Neural-network predictions.

formula; theory; remark; barrier height Φ_Bn [eV]
P42/mnm IrO2(110) on P42/nmc ZrO2(100), fit 2; ML-r2SCAN+rVV10 with HSE06 band edges; this method failed a lab check; 2.95